These notes report only estimates from a machine-learned model of what the named methods would give, not calculations or measurements. Some random noise has been added.

For a system consisting of Sn substituting for C adjacent to the Zr interstitial in diamond, the ML-HSE06 association energy (energy released on pairing, with all species neutral) is 1.7 eV.
Estimated defect-defect binding energy for a pair of adjacent defects in zinc-blende AlAs comprising Pd substituting for Al and Nb substituting for Al (remark: all defects neutral) (ML-HSE06): 1.2 eV.
For the pair dissociation energy (energy needed to split the neutral pair into isolated neutral defects) for one Ba atom in place of a host Al atom immediately neighbouring a vacant N site in AlN (P63mc), the ML-HSE06 value is 6.5 eV.
Question: For an extra Co atom on the monolayer and Bi at a site normally held by Se side by side in monolayer MoSe2, what is the defect-pair binding energy (all species neutral, positive for attraction) in ML-HSE06? Answer: 1.6 eV.
Based on ML-HSE06, the neutral-pair binding energy for the As_F substitutional defect in the first coordination shell of substitutional Br on the F site in fluorite CaF2 is estimated at 0.38 eV.
